Machine-learning estimates, not calculations

monoclinic HfO2, 1NN complex of interstitial Co with Si substituting for Hf / ML-estimated HSE06 / defect-pair binding energy for Si_Hf(-2) + Co_i(-1) → Si_Hf–Co_i(-3) 0.85 eV
3C-SiC, C_Si-Cr_i complex / ML-HSE06 / binding energy (positive if they attract) (C_Si(0) + Cr_i(+1) → C_Si–Cr_i(+1)) 1.66 eV
α-Al2O3, Al vacancy and Na on the Al sublattice on neighbouring sites / ML-predicted HSE06 (remark: shallow levels aren't counted) / thermodynamic charge transition level (+2/+1) from the valence band 0.3 eV